Properties predicted by machine learning for known or invented materials (not first-principles results):

With ML-r2SCAN, we obtain for CuSb2S4 in Fd-3m a magnetisation of 0.037 T.